In place of calculations or measurements, all entries below give a machine-learned model's estimate of what the named method would yield. Some random noise has been added.

Result for a layer of Re(0001) on a substrate of Pb-terminated PbTiO₃(100) (tetragonal perovskite type) with fluorine at 0.15 monolayer coverage sandwiched between them (remark: this method failed a lab check: a work of adhesion's change between two substrates), surrogate r2SCAN+rVV10 level, relaxed work of separation: about 0.79 J/m².
Evaluating the work of separation for TaN(001) (rock salt structure) covered first with fluorine at a coverage of 2/3 ML and then with Cr(110) (remark: not checked against measurements) with surrogate r2SCAN gives 1.1 J/m².
Property: interfacial work of separation (both surfaces relaxed, impurity retained by the one that binds it more strongly); system: Cu(001) in contact with MoSi₂(001) (molybdenum disilicide type) across an interface containing carbon at 9.8 atoms per nm² (remark: not checked against measurements); surrogate r2SCAN value: 1.3 J/m².
Method: surrogate r2SCAN; property: interfacial work of separation (both surfaces relaxed, impurity retained by the one that binds it more strongly); structure: the Cu(001)/Al₂O₃(112̄0) (corundum structure) boundary decorated with 2.8e14 chromium atoms per square centimetre (remark: not checked against measurements); value: about 0.6 J/m².
Note that the surrogate r2SCAN interfacial work of separation (both surfaces relaxed, impurity retained by the one that binds it more strongly) for the Cu(001)/CoSi(110) (FeSi type) stack with oxygen at 7.4 atoms per nm² between the layers (remark: not checked against measurements) is 1.56 J/m².
What does surrogate r2SCAN give for the work of separation (relaxed, with the impurity staying on whichever surface gives the lower energy) of an interface holding 1.3e15 atoms/cm² of sulfur between Sn(100) and Ti-terminated Ti₂GaC(0001) (211 MAX type) (remark: not checked against measurements)? 0.4 J/m².
The value we adopt for the surrogate r2SCAN+rVV10 relaxed work of separation of Pt(111) deposited over 9.1e14 atoms/cm² of chlorine on Li₂SiO₃(100) (lithium metasilicate type) (remark: this method failed a lab check: a work of adhesion's change between two substrates) is about 0.5 J/m².
Using surrogate r2SCAN+rVV10, we find that the separation energy per unit area (after relaxation, impurity kept on the side that minimizes the energy) for the In(101)/Mo₂N(100) (anti-anatase type) interface with 8.9e14 chlorine atoms per square centimetre (remark: this method has passed no lab check, and failed one on pairs that react) is 0.6 J/m².
The predicted relaxed work of adhesion for the Os(0001)/TiO₂(100) (rutile structure) junction incorporating hydrogen at 2/3 monolayer coverage (remark: this method failed a lab check: a work of adhesion's change between two substrates), using surrogate r2SCAN+rVV10, is 0.7 J/m².
The work of separation (relaxed, with the impurity staying on whichever surface gives the lower energy) for Pd(001) on TaN-terminated TaN(101̄1) (tungsten carbide structure) with 1 ML of carbon between them (remark: not checked against measurements), according to surrogate r2SCAN, is 2.3 J/m².
Here the relaxed separation work (lower of the values for leaving the impurity on the film or on the substrate) for a layer of Al(111) on a substrate of HfSi₂(101) (C49 type) with oxygen at 2.0 atoms per nm² sandwiched between them (remark: this method has passed no lab check, and failed one on pairs that react) is given by surrogate r2SCAN+rVV10 as 1.8 J/m².
The predicted relaxed separation work (lower of the values for leaving the impurity on the film or on the substrate) for an interface holding 10.0 atoms/nm² of oxygen between Al(111) and HfSi₂(101) (C49 type) (remark: this method has passed no lab check, and failed one on pairs that react), using surrogate r2SCAN+rVV10, is 1.1 J/m².
Turning to the Sb(0001)/TaSi₂(101̄1) (C40 type) junction incorporating hydrogen at an areal density of 12.2 nm^-2 (remark: not checked against measurements), the surrogate r2SCAN relaxed work of adhesion amounts to about 0.1 J/m².
Within surrogate r2SCAN+rVV10, the relaxed work of adhesion for Cr(110) on TaC(110) (rock salt type) with 2.4 atoms/nm² of oxygen trapped beneath the film (remark: this method has passed no lab check, and failed one on pairs that react) comes to about 3.9 J/m².
Going by surrogate r2SCAN, the relaxed film-substrate work of separation for the Tl(0001)-on-W₂C(101) (ζ-Fe2N type) interface carrying 2.4 atoms/nm² of chlorine (remark: not checked against measurements) should be 1.05 J/m².
The relaxed adhesion energy (work per area to split the interface, minimized over which surface keeps the impurity) obtained with surrogate r2SCAN for Ir(001) deposited over 0.47 ML of fluorine on Na₂O(111) (antifluorite type) (remark: not checked against measurements) is 0.91 J/m².
The surrogate r2SCAN+rVV10 functional places the impurity-modified work of separation for Ni(111) bonded to TaN-terminated TaN(112̄1) (ε-TaN structure) with a sheet density of 2.9e14 oxygen atoms per cm² in between (remark: this method has passed no lab check, and failed one on pairs that react) at about 2.5 J/m².
Question: For Ir(111)/ZrO₂(111) (baddeleyite structure) with hydrogen at a coverage of 0.50 ML between film and substrate (remark: this method failed a lab check: a work of adhesion's change between two substrates), what is the relaxed work of separation (cost per unit area of detaching the film, with the impurity on the more favourable face) in surrogate r2SCAN+rVV10? Answer: 0.6 J/m².
